monoclinic Ba₆Gd₂Os₃O₁₈ (space group No. 12) was studied in ML-r²SCAN, where its bulk modulus K equals 126 GPa.
trigonal Li₂LuCu₂Se₄ (space group No. 164) was studied in ML-r2SCAN+D4, where its bulk modulus K equals 49.7 GPa.
Within ML-r²SCAN, tetragonal BaPdSnGe₂ (space group No. 107) is found to have a bulk modulus K of 68 GPa.
Within ML-r2SCAN+U+rVV10, triclinic Ti₂(SO₄)₂(OTl)₂·7H₂O (space group No. 1) is found to have a bulk modulus K of 31.8 GPa.
rhombohedral GaTi₄S₈ (space group No. 166) was studied in ML-r²SCAN, where its bulk modulus K equals 38.0 GPa.
Within ML-r²SCAN, tetragonal Mn₃Co₄Al (space group No. 139) is found to have a bulk modulus K of 199 GPa.
Within ML-r2SCAN+rVV10, orthorhombic Mg₂Po₂W₃SnS₁₆ (space group No. 35) is found to have a bulk modulus K of 19.2 GPa.
hexagonal Ta₃BeIn₅ (space group No. 189) was studied in ML-r²SCAN, where its bulk modulus K equals 113 GPa.